Estimates from a network trained on simulations for possibly hypothetical materials:

ML-DFT (r2SCAN) run on HgPtZn (space group No. 47), (001) facet finished: adsorption energy of H by r2SCAN = -0.02 eV
ML-RPBE run on AgSn₄ (space group No. 68), (010) facet finished: adsorption energy of O by RPBE = 0.80 eV
ML-DFT (r2SCAN) run on TaIr3In2 (space group P4/mmm), (102) surface finished: adsorption energy of CH3 by r2SCAN = 0.14 eV
an ML model of the study of adsorption in HSE06+D4 (starting from r2SCAN's structures) run on Co₄Ga₂Ti₃ (space group No. 164), (112̄0) facet finished: adsorption energy of CO by HSE06+D4 = -2.72 eV
ML-DFT (r2SCAN) run on ZnO4Ga3 (space group Pmmm), (111) surface finished: adsorption energy of NH3 by r2SCAN = -1.09 eV
an ML model of the study of adsorption in HSE06+D4 (starting from r2SCAN's structures) run on Mn₂NZn (space group No. 12), (101̄) facet finished: adsorption energy of H by HSE06+D4 = -0.33 eV
an ML model of the study of adsorption in HSE06 (starting from r2SCAN's structures) run on C₃CrTa₂W (space group No. 8), (112̄) facet finished: adsorption energy of S by HSE06 = -2.23 eV
an ML model of the study of adsorption in HSE06 (starting from r2SCAN's structures) run on La₃N₄ (space group No. 71), (112) facet finished: adsorption energy of NH3 by HSE06 = -0.80 eV
ML-RPBE run on Co₅Ni₂Si (space group No. 166), (022̄1) facet finished: adsorption energy of H by RPBE = -0.50 eV
ML-DFT (r2SCAN) run on NNb₃Si (space group No. 63), (021) facet finished: adsorption energy of F by r2SCAN = -2.29 eV
ML-DFT (r2SCAN) run on Ca₃Ge₅Lu₂ (space group No. 63), (010) facet finished: adsorption energy of O by r2SCAN = -1.06 eV
ML-DFT (r2SCAN) run on Ag₃Pd₅Pt₄ (space group No. 8), (010) facet finished: adsorption energy of N by r2SCAN = 0.38 eV